Estimated by a model fitted to DFT

With ML-estimated r2SCAN+rVV10, we obtain for a film of KO(010) on Rb<sub>2</sub>P<sub>3</sub>(001) a work of separation W<sub>sep</sub> of 0.58 J m-2. Calculations on R-3m KYS2(0001) on P4/nmm LaSF(001) with ML-estimated r2SCAN+rVV10 yield a work of separation W<sub>sep</sub> of 0.25 J m-2. With ML-estimated r2SCAN+rVV10, we obtain for a film of BaMg<sub>2</sub>P<sub>2</sub>(0001) on Ca<sub>2</sub>AsI(0001) a work of separation W<sub>sep</sub> of 0.25 J m-2. Calculations on AgMg(110) on Y2O3(110) (bixbyite structure) with ML-estimated r2SCAN+rVV10 (remark: this method failed a lab check: a work of adhesion's change between two substrates) yield a work of separation W<sub>sep</sub> of 1.41 J m-2. With ML-estimated r2SCAN+rVV10, we obtain for a film of SnF<sub>4</sub>(001) on KH(100) a work of separation W<sub>sep</sub> of 0.46 J m-2. Calculations on a film of MoC(10-10) on OsAl<sub>2</sub>(110) with ML-estimated r2SCAN+rVV10 (remark: this method failed a lab check: work of separation) yield a work of separation W<sub>sep</sub> of 3.98 J m-2. Calculations on a film of NbSi<sub>2</sub>(0001) on NbAs<sub>2</sub>(001) with ML-estimated r2SCAN+rVV10 yield a work of separation W<sub>sep</sub> of 3.23 J m-2. With ML-estimated r2SCAN+rVV10, we obtain for a film of CoSi<sub>2</sub>(111) on CdZnTe<sub>2</sub>(112) [zincblende (110)] (remark: this method failed a lab check: work of separation) a work of separation W<sub>sep</sub> of 0.67 J m-2. With ML-estimated r2SCAN+rVV10, we obtain for a film of Hf<sub>3</sub>Ge<sub>2</sub>(110) on HoHg(110) a work of separation W<sub>sep</sub> of 2.91 J m-2. Calculations on a film of WB(112) on AuI(001) with ML-estimated r2SCAN+rVV10 (remark: this method failed a lab check: work of separation) yield a work of separation W<sub>sep</sub> of 0.72 J m-2. Calculations on andalusite-type Al<sub>2</sub>SiO<sub>5</sub>(001) with a CoAl(110) overlayer with ML-estimated r2SCAN+rVV10 (remark: this method failed a lab check: a work of adhesion's change between two substrates) yield a work of separation W<sub>sep</sub> of 1.1 J m-2. With ML-estimated r2SCAN+rVV10, we obtain for TaN-ended ε-Fe2N-type Ta<sub>2</sub>N(−12−11) with a Rh(111) overlayer (remark: this method has passed no lab check, and failed one on pairs that react) a work of separation W<sub>sep</sub> of 5.18 J m-2. With ML-estimated r2SCAN+rVV10, we obtain for a film of Bi(01-12) on Rb<sub>2</sub>ZnCl<sub>4</sub>(001) (remark: this method failed a lab check: work of separation) a work of separation W<sub>sep</sub> of 0.19 J m-2. Calculations on P6/mmm MgB2(10-11) on Fd-3m YIr2(110) with ML-estimated r2SCAN+rVV10 yield a work of separation W<sub>sep</sub> of 3.59 J m-2. Calculations on a film of CuGaS<sub>2</sub>(101) on BaAgP(10-10) with ML-estimated r2SCAN+rVV10 yield a work of separation W<sub>sep</sub> of 0.67 J m-2. With ML-estimated r2SCAN+rVV10, we obtain for AgMg(110) on RuO2(100) (rutile structure) (remark: this method has passed no lab check, and failed one on pairs that react) a work of separation W<sub>sep</sub> of 2.55 J m-2. With ML-estimated r2SCAN+rVV10, we obtain for a film of Zr<sub>2</sub>Se(100) on RbHoS<sub>2</sub>(0001) (remark: this method failed a lab check: work of separation) a work of separation W<sub>sep</sub> of 0.28 J m-2. Calculations on a film of AuSn(10-11) on Th(111) with ML-estimated r2SCAN+rVV10 yield a work of separation W<sub>sep</sub> of 2.63 J m-2. With ML-estimated r2SCAN+rVV10, we obtain for a film of Tc(0001) on Cu<sub>6</sub>Sn<sub>5</sub>(001) a work of separation W<sub>sep</sub> of 3.07 J m-2. Calculations on a film of Hf<sub>3</sub>AlN(021) on Mo(110) with ML-estimated r2SCAN+rVV10 yield a work of separation W<sub>sep</sub> of 4.71 J m-2. With ML-estimated r2SCAN+rVV10, we obtain for Fe2P-type Pd<sub>2</sub>Si(0001) with a Pd(111) overlayer (remark: this method has passed no lab check, and failed one on pairs that react) a work of separation W<sub>sep</sub> of 3.34 J m-2. With ML-estimated r2SCAN+rVV10, we obtain for a film of ThSe(100) on Pt(100) a work of separation W<sub>sep</sub> of 3.97 J m-2. With ML-estimated r2SCAN+rVV10, we obtain for a film of Cr<sub>3</sub>Si(100) on Co<sub>2</sub>Si(100) a work of separation W<sub>sep</sub> of 5.13 J m-2. With ML-estimated r2SCAN+rVV10, we obtain for P63/m Nb3Te4(10-10) on an I-42m Cu2ZnGeS4(001) substrate (remark: this method failed a lab check: work of separation) a work of separation W<sub>sep</sub> of 0.92 J m-2. Calculations on a film of Pd<sub>2</sub>B(010) on NbPd<sub>3</sub>(001) with ML-estimated r2SCAN+rVV10 yield a work of separation W<sub>sep</sub> of 3.58 J m-2. With ML-estimated r2SCAN+rVV10, we obtain for a film of Hf(0001) on MnTiO<sub>3</sub>(01-12) (remark: this method failed a lab check: work of separation) a work of separation W<sub>sep</sub> of 3.22 J m-2. With ML-estimated r2SCAN+rVV10, we obtain for a film of ScRh<sub>3</sub>(111) on PtAl(110) a work of separation W<sub>sep</sub> of 3.64 J m-2. Calculations on P4/mbm Ta3B2(100) on Pm-3m Ti3AlC(111) with ML-estimated r2SCAN+rVV10 yield a work of separation W<sub>sep</sub> of 5.18 J m-2. With ML-estimated r2SCAN+rVV10, we obtain for a film of NiB(010) on NaBr(100) (remark: this method failed a lab check: work of separation) a work of separation W<sub>sep</sub> of 0.43 J m-2. With ML-estimated r2SCAN+rVV10, we obtain for a film of KLaO<sub>2</sub>(0001) on Sr<sub>2</sub>PdO<sub>3</sub>(001) a work of separation W<sub>sep</sub> of 0.28 J m-2. With ML-estimated r2SCAN+rVV10, we obtain for a film of Pd<sub>4</sub>S(110) on TlCl(100) (remark: this method failed a lab check: work of separation) a work of separation W<sub>sep</sub> of 1.08 J m-2. Calculations on R-3m PdCoO2(0001) on P-3m1 MgAl2C2(0001) with ML-estimated r2SCAN+rVV10 (remark: this method failed a lab check: work of separation) yield a work of separation W<sub>sep</sub> of 3.91 J m-2.